Every entry in this file is a machine-learned estimate of what the listed functional would return, not a calculated or measured result. Some random noise has been added.

Density functional theory with surrogate hybrid DFT (HSE06) puts the binding energy (positive if they attract) (between neutral defects) for a nearest-neighbor Te_Ge–Nᵢ pair in diamond-cubic germanium (Fd-3m) at 1.3 eV.
With the surrogate DFT (r2SCAN) functional, the interfacial dopant segregation energy for vanadium at an interstitial site at the WGe₂/Si (100) interface (remark: an idealized interface) works out to -1.1 eV.
Based on surrogate r²SCAN+rVV10, the relaxed separation work for Ta (110) on TiAl-terminated antiperovskite-structured Ti₃AlN (001) with O at an areal density of 8.9 nm^-2 between them (remark: this method has passed no lab check, and failed one on pairs that react) is estimated at about 2.2 J m-2.
Entry for one As atom in place of a host Si atom in the interfacial region of NbB₂ (AlB2 type)/Si (110) (remark: an idealized interface): surrogate DFT (r2SCAN) segregation energy (energy change on moving the dopant from inside the semiconductor to its most stable interface site) = -0.68 eV.
For one B atom in an interstitial position held at the vacancy-centred In3V cluster in diamond-cubic germanium (Fd$\bar{3}$m, No. 227), surrogate hybrid DFT (HSE06) gives the trapping energy (energy released when the neutral cluster binds one more neutral interstitial) as 3.69 eV.
Q: What is the surrogate hybrid DFT (HSE06) attachment energy (one extra neutral interstitial joining a neutral cluster, positive if bound) for a vacant site bordered by three Be in substitutional positions in diamond cubic Si (Fd-3m) with interstitial N attached? A: 3.4 eV.
For the overall binding energy of the vacancy-centred BGa3V cluster in diamond-cubic Ge (Fd-3m, No. 227) (remark: all defects neutral), surrogate hybrid DFT (HSE06) yields 1.6 eV.
